Learned estimates of DFT results for materials that may not exist (not simulated directly):

Compound	Symmetry	Theory	Result
Ag4Au4In3	#71	ML-r2SCAN	plasma frequency 6.97 eV
Zr11Ge4Zn9	Cmmm	ML-r2SCAN	plasma frequency 2.17 eV
La2Y2Al7Ir4	#217	ML-r2SCAN	plasma frequency 2.16 eV
LaCuAs2Rh	#129	ML-r2SCAN	plasma frequency 3.73 eV
TiVOs	Imma	ML-r2SCAN	plasma frequency 4.06 eV
Ta2Ni3Ga	#166	ML-r2SCAN	plasma frequency 3.66 eV
Ba3PrGaNiPd5	#63	ML-r2SCAN	plasma frequency 2.28 eV
Sr2Hg4Sb3F2	I4/mmm	ML-r2SCAN+rVV10	plasma frequency 2.86 eV
Ti3YC3	#63	ML-r2SCAN	plasma energy in r2SCAN 2.68 eV
LiY4Mg3	#47	ML-r2SCAN+rVV10	plasma frequency 2.87 eV
Ca2Mn9Fe2As3P13	#156	ML-r2SCAN	plasma frequency 1.74 eV
Dy3Ga5	#62	ML-r2SCAN	plasma frequency 2.36 eV
AlIn2AgGe4	#55	ML-r2SCAN	plasma frequency 3.38 eV
SrCaPtIr	#38	ML-r2SCAN	plasma frequency 3.08 eV
Ba2SiZn7	P-4m2	ML-r2SCAN	plasma frequency 4.23 eV
MgPtSn2	#64	ML-r2SCAN	plasma frequency 4.42 eV
Cr2AsSe	P-6m2	ML-r2SCAN	plasma frequency 2.78 eV
Sr2Ti2O5	#29	ML-r2SCAN	plasma frequency 0.86 eV
Mg2Mn3CrS8	#12	ML-r2SCAN	plasma frequency 1.38 eV
CaRhAl	#193	ML-r2SCAN	plasma frequency 4.64 eV
Sc2Hf6N9	P-31m	ML-r2SCAN	plasma frequency 4.25 eV
NiBi5In2	P4/mmm	ML-r2SCAN	plasma frequency 5.49 eV
Sr8Ca2InPt	P4mm	ML-r2SCAN	plasma frequency 2.15 eV
Sc4YGe2	#9	ML-r2SCAN	plasma frequency 1.30 eV
Ba5Sc5Al4Zn6	#123	ML-r2SCAN	plasma frequency 2.32 eV
TaFeRuPt	#47	ML-r2SCAN	plasma frequency 4.57 eV
NbRh2Au	#123	ML-r2SCAN	plasma frequency 2.92 eV
Tl2CuRu7	#164	ML-r2SCAN	plasma frequency 4.76 eV
Zr2Sc4Ti3MnN8	#59	ML-r2SCAN	plasma frequency 2.55 eV
Sc2AgZn3	#25	ML-r2SCAN	plasma frequency 4.63 eV
Ti8V4Ni9Mo3	#25	ML-r2SCAN	plasma frequency 2.16 eV
Mg4Al9Ag2Au9	#55	ML-r2SCAN	plasma frequency 5.30 eV